Surrogate-model predictions

surrogate r2SCAN+rVV10 predicts that Ni₂Si (100) (Pnma) on a Nb (110) (Im-3m) substrate has a work of separation per unit area of 4.18 J m⁻².
surrogate r2SCAN+rVV10 gives Nb₃Se₄ (11-20) (P6₃/m) on a BaTe₂ (100) (I4/mcm) substrate (remark: this method failed a lab check: work of separation) a work of separation per unit area of 0.66 J m⁻².
surrogate r2SCAN+rVV10 gives RuO₂ (110) (P4₂/mnm) on a RuAl (100) (Pm-3m) substrate a work of separation per unit area of 3.3 J m⁻².
surrogate r2SCAN+rVV10 predicts that Nb₂Se₃ (10-1) (P2₁/m) on a Cu₆Sn₅ (100) (C2/c) substrate has a work of separation per unit area of 0.81 J m⁻².
surrogate r2SCAN+rVV10 gives Sr₂NI (10-11) (R-3m) on a La₂O₂S (01-11) (P-3m1) substrate a work of separation per unit area of 0.53 J m⁻².
surrogate r2SCAN+rVV10 predicts that NiMnSb (100) (F-43m) on a HfTe₂ (0001) (P-3m1) substrate has a work of separation per unit area of 1.24 J m⁻².
surrogate r2SCAN+rVV10 gives KO (110) (Cmce) on an Y₆WO₁₂ (01-12) (R-3) substrate a work of separation per unit area of 1.26 J m⁻².
surrogate r2SCAN+rVV10 gives P63/mmc Nb2AlC(0001) on Pm-3m Sr3SnO(100) a work of separation per unit area of 2.34 J m⁻².
surrogate r2SCAN+rVV10 gives the Sr-terminated SrMoO₃ (001)/Al (001) interface (remark: this method has passed no lab check, and failed one on pairs that react) an interface separation energy of 0.94 J m⁻².
surrogate r2SCAN+rVV10 predicts that Fe (100) (Im-3m) on a Ti₂AlN (10-10) (P6₃/mmc) substrate has a work of separation per unit area of 2.74 J m⁻².
surrogate r2SCAN+rVV10 gives Pt₂Ge (10-10) (P-62m) on a SnO (001) (P4/nmm) substrate (remark: this method failed a lab check: work of separation) a work of separation per unit area of 1.51 J m⁻².
surrogate r2SCAN+rVV10 gives Sr₂ZnN₂ (001) (I4/mmm) on a LaAlO₃ (110) (Pm-3m) substrate a work of separation per unit area of 0.77 J m⁻².